# Approximate values from a learned model for materials that may not exist (not simulated directly)

## TiNbCr₄ [No. 216]
ML-DFT-r2SCAN results
imaginary part of the interband dielectric function at 1 eV: 27

## LaNi4B4 [P42/n]
ML-DFT-r2SCAN results
imaginary part of the interband dielectric function at 1 eV: 30

## CaMnCoP₂ [No. 119]
ML-DFT-r2SCAN results
imaginary part of the interband dielectric function at 1 eV: 21

## Pd₅Ge [No. 12]
ML-DFT-r2SCAN results
imaginary part of the interband dielectric function at 1 eV: 46

## SiPt₈Al₂ [No. 12]
ML-DFT-r2SCAN results
imaginary part of the interband dielectric function at 1 eV: 40

## Gd3Ga [Pm-3m]
ML-DFT-r2SCAN results
imaginary part of the interband dielectric function at 1 eV: 31

## Si₂AsSe [No. 141]
ML-r2SCAN+rVV10 results
imaginary part of the interband dielectric function at 1 eV: 11

## ordered Ta₀.₅Nb₀.₅Al₃ [No. 123]
ML-DFT-r2SCAN results
imaginary part of the interband dielectric function at 1 eV: 13